Surrogate-model predictions

hexagonal C(0001)/Os(10-11) interface
functional: estimated r2SCAN+rVV10
interface separation energy: 0.64 J/m2

Y2BiO2(103)/MoSi2(001) interface
functional: estimated r2SCAN+rVV10
interface separation energy: 1.59 J/m2

Th(110)/Ni3C(01-12) interface
functional: estimated r2SCAN+rVV10
interface separation energy: 3.76 J/m2

NdPt2(110)/HfMo2(100) interface
functional: estimated r2SCAN+rVV10
interface separation energy: 4.34 J/m2

Cs2TeBr6(100)/YN(100) interface
functional: estimated r2SCAN+rVV10
interface separation energy: 0.17 J/m2

Fm-3m MgS(100) on R-3m B(10-11)
functional: estimated r2SCAN+rVV10
interface separation energy: 1.37 J/m2

NbRh3(111)/Fe3Si(100) interface
functional: estimated r2SCAN+rVV10
interface separation energy: 4.46 J/m2

Nb2B3(010)/Bi(01-12) interface
functional: estimated r2SCAN+rVV10
interface separation energy: 2.57 J/m2

BaHBr(001)/ZrS2(0001) interface
functional: estimated r2SCAN+rVV10
interface separation energy: 0.26 J/m2

PrB6(111)/TaN(11-20) (P-6m2) interface
functional: estimated r2SCAN+rVV10
interface separation energy: 3.07 J/m2

CuInO2(11-20)/Ag2O(110) interface
functional: estimated r2SCAN+rVV10
interface separation energy: 1.58 J/m2

TiAlN2(110) [rock salt (100)]/Ba2In2O5(100) interface
functional: estimated r2SCAN+rVV10
remark: this method failed a lab check: work of separation
interface separation energy: 2.4 J/m2

P63/mmc NiSb(10-10) on Pm-3n Nb3Ge(100)
functional: estimated r2SCAN+rVV10
interface separation energy: 2.96 J/m2

LaPd3(100)/Cu3Al(001) interface
functional: estimated r2SCAN+rVV10
interface separation energy: 3.27 J/m2

NbRu(101)/hexagonal BN(0001) interface
functional: estimated r2SCAN+rVV10
remark: this method failed a lab check: work of separation
interface separation energy: 0.85 J/m2

I4/m Zr5Te4(100) on Pm-3n V3Ge(110)
functional: estimated r2SCAN+rVV10
interface separation energy: 2.27 J/m2

GeSe(001)/CdTe(110) interface
functional: estimated r2SCAN+rVV10
interface separation energy: 0.24 J/m2

Nb2B3(010)/TmTl(110) interface
functional: estimated r2SCAN+rVV10
interface separation energy: 3.1 J/m2

PtCoO2(01-12)/CuAu3(110) interface
functional: estimated r2SCAN+rVV10
interface separation energy: 1.85 J/m2

Rh(110)/MoP(10-11) interface
functional: estimated r2SCAN+rVV10
interface separation energy: 4.37 J/m2

Cmc21 Ag5SbS4(110) on I-42d AgAlTe2(101)
functional: estimated r2SCAN+rVV10
interface separation energy: 0.58 J/m2

Nb5B6(010)/PrHg(110) interface
functional: estimated r2SCAN+rVV10
interface separation energy: 2.9 J/m2

YH2(111)/Ti3SiC2(0001) interface
functional: estimated r2SCAN+rVV10
interface separation energy: 2.34 J/m2

MoP(0001)/NdBO3(011) interface
functional: estimated r2SCAN+rVV10
remark: this method failed a lab check: work of separation
interface separation energy: 1.57 J/m2